The numbers that follow are not calculations or measurements: all are machine-learned estimates of what the specified method would give. Some random noise has been added.

As for the nearest-neighbour pair of the C_O substitutional defect and one Fe atom in an interstitial position in anatase TiO2, the defect binding energy (pair and separate parts all uncharged, positive means bound) with estimated HSE06 comes out at about 3.6 eV.
The estimated HSE06 number for the binding energy (drop in energy from two distant neutral defects to one neutral pair) of substitutional Ga on the Al site next to H at a site normally held by As in AlAs is 0.39 eV.
Estimated HSE06 predicts the pair binding energy (neutral charge states, negative if unbound) for Cd on the Ge sublattice and N at a site normally held by Si in adjacent positions in the SiGe, ordered as zinc blende (the real alloy is random) lattice to be 2.03 eV.
Q: What is the estimated r2SCAN relaxed separation work (lower of the values for leaving the impurity on the film or on the substrate) for the Sb(0001)/AlN(11-20) (wurtzite structure) junction incorporating O impurities at 7.5e14 cm⁻² (remark: not checked against measurements)? A: 0.8 J/m².
For a complex of S occupying one Si site and a single Pt interstitial at nearest-neighbour separation in SiGe, ordered as zinc blende (the real alloy is random), we find the estimated HSE06 defect binding energy (pair and separate parts all uncharged, positive means bound) to be 1.2 eV.
Modelling substitutional In on the Ge site at the boundary between Ge(001) and a film of YGe (remark: an idealized interface) with estimated r2SCAN, one finds that the bulk-to-interface segregation energy is -1.0 eV.
Modelling Pt3Sn(111)/thortveitite-type Y2Si2O7(110) with Cl at 0.83 monolayer coverage between film and substrate (remark: not checked against measurements) with estimated r2SCAN, one finds that the relaxed work of separation is about 0.02 J/m2.
The pair binding strength (energy by which the neutral pair lies below its separate neutral constituents) for a defect pair in 4H-SiC with one Sc atom in an interstitial position next to one B atom in an interstitial position, according to estimated HSE06, is 1.8 eV.
The estimated HSE06 data give the defect-pair binding energy for a single Se atom replacing Ge in the first coordination shell of the Re-on-Si substitution in SiGe (remark: all defects neutral) as 1.7 eV.
When an interstitial Cr atom trapped by the dopant-decorated vacancy SbV in germanium is treated with estimated HSE06, the interstitial trapping energy (energy before capture minus energy after, neutral charge states throughout) is about 3.5 eV.
The relaxed interfacial work of separation for an interface holding P at 0.50 monolayer coverage between Co(0001) and VB(111) (CrB structure) (remark: not checked against measurements), according to estimated r2SCAN, is 2.6 J/m².
Question: For the interface between Cu(111) and V2O5(001) (shcherbinaite structure) containing Al at an areal density of 6.1 nm^-2 (remark: not checked against measurements), what is the relaxed separation work (lower of the values for leaving the impurity on the film or on the substrate) in estimated r2SCAN? Answer: 1.4 J/m2.
Q: What is the estimated r2SCAN interfacial segregation energy for an interstitial Sc atom at the interface that Ge(001) forms with FeGe (remark: an idealized interface)? A: -2.26 eV.
As for the Er5Si3/SiGe(001) heterointerface hosting a substitutional Sb atom (remark: an idealized interface), the minimum segregation energy (interface minus semiconductor interior, at the most favourable site) with estimated r2SCAN comes out at -2.8 eV.
With the estimated HSE06 functional, the pairing energy (isolated neutral defects minus neutral pair, positive if bound) for a defect pair in SiGe, ordered as zinc blende (the real alloy is random) with the Co_i defect next to H at an interstitial site works out to 2.20 eV.
In the case of a vacancy whose nearest neighbours include one Sn in Si with an interstitial W atom attached (remark: all defects neutral), the incremental interstitial binding energy from estimated HSE06 is about 2.58 eV.
For Au(111) on TiSi2(111) (C49 structure) with an amount of S equivalent to 1.00 ML trapped beneath the film (remark: not checked against measurements), the estimated r2SCAN impurity-modified work of separation is 0.5 J/m2.
